ML estimates for known or invented materials (not calculations).

ML-r2SCAN predicts that Pr2Co3Ir3 [I4/mmm] has an intrinsic resistivity at 300 K of 74 μΩ·cm.

ML-r2SCAN gives Ta3Ru4Ga [P4/mmm, #123] an intrinsic resistivity at 300 K of 54 μΩ·cm.

ML-r2SCAN predicts that LiZr3Pd2N [P4/mmm, #123] has an intrinsic resistivity at 300 K of 53 μΩ·cm.

ML-r2SCAN predicts that V2Pd6Pt [C2/m] has an intrinsic resistivity at 300 K of 48 μΩ·cm.

ML-r2SCAN gives RbCr6In6S16 [P-6, #174] an intrinsic resistivity at 300 K of 161 μΩ·cm.

ML-r2SCAN predicts that HfC [Fm-3m] has an intrinsic resistivity at 300 K of 13.9 μΩ·cm.

ML-r2SCAN gives MgAgMo8Ir6 [R3, #146] an intrinsic resistivity at 300 K of 53 μΩ·cm.

ML-r2SCAN predicts that Hf5TiC6 [C2/m, #12] has an intrinsic resistivity at 300 K of 14.9 μΩ·cm.

ML-PBEsol predicts that Co2NbZn [Fm-3m, #225] has an intrinsic resistivity at 300 K of 18.4 μΩ·cm.

ML-r2SCAN predicts that PtTi3N2 [P63/mmc] has an intrinsic resistivity at 300 K of 42.7 μΩ·cm.

ML-PBEsol + spin-orbit coupling predicts that A15 Nb3Ir has an intrinsic resistivity at 300 K of 34.6 μΩ·cm.

ML-r2SCAN gives Sm2Pd4Mg3 [P4/m, #83] an intrinsic resistivity at 300 K of 28.5 μΩ·cm.

ML-r2SCAN predicts that Y2ScSi2 [Cmm2, #35] has an intrinsic resistivity at 300 K of 85 μΩ·cm.

ML-r2SCAN predicts that YRh3 [Pm-3m, #221] has an intrinsic resistivity at 300 K of 15.8 μΩ·cm.

ML-r2SCAN gives Ti7Ge [Fm-3m] an intrinsic resistivity at 300 K of 101 μΩ·cm.

ML-r2SCAN gives Sc2MgZn3 [P-3m1, #164] an intrinsic resistivity at 300 K of 29.0 μΩ·cm.

ML-r2SCAN gives DyMg2Rh3 [P4/mmm, #123] an intrinsic resistivity at 300 K of 5.7 μΩ·cm.

ML-PBEsol + spin-orbit coupling predicts that Mg6Ir2Pd [P-3m1, #164] has an intrinsic resistivity at 300 K of 12.7 μΩ·cm.

ML-r2SCAN gives TiHg2 [P-3m1] an intrinsic resistivity at 300 K of 48 μΩ·cm.

ML-PBEsol + spin-orbit coupling predicts that LuTe2 [P4/nmm] has an intrinsic resistivity at 300 K of 26.1 μΩ·cm.

ML-PBEsol gives BaZr2TaZn3Au3 [P-4, #81] an intrinsic resistivity at 300 K of 94 μΩ·cm.

ML-r2SCAN predicts that Hf3NbSe8 [Pmna, #53] has an intrinsic resistivity at 300 K of 118 μΩ·cm.

ML-r2SCAN predicts that La16In3BiTe4N4 [P1, #1] has an intrinsic resistivity at 300 K of 183 μΩ·cm.

ML-r2SCAN predicts that Ta16Ge3MoN6 [P-31m, #162] has an intrinsic resistivity at 300 K of 72 μΩ·cm.

ML-r2SCAN predicts that Zr3Te [I-4, #82] has an intrinsic resistivity at 300 K of 207 μΩ·cm.

ML-PBEsol gives TaV2 [I4/mmm, #139] an intrinsic resistivity at 300 K of 35.0 μΩ·cm.

ML-r2SCAN gives Hf2CuAl5 [P4/mmm, #123] an intrinsic resistivity at 300 K of 9.2 μΩ·cm.

ML-r2SCAN gives Hf2ZrCu2Bi4 [I-4m2, #119] an intrinsic resistivity at 300 K of 35.1 μΩ·cm.

ML-r2SCAN gives In6Sn [R-3, #148] an intrinsic resistivity at 300 K of 16.8 μΩ·cm.

ML-PBEsol predicts that TlRh3O6 [P-31m, #162] has an intrinsic resistivity at 300 K of 69 μΩ·cm.

ML-r2SCAN predicts that LaSnNi2Zn2 [P-3m1, #164] has an intrinsic resistivity at 300 K of 25.9 μΩ·cm.

ML-PBEsol + spin-orbit coupling gives VB (vanadium monoboride) [Cmcm, #63] an intrinsic resistivity at 300 K of 11.1 μΩ·cm.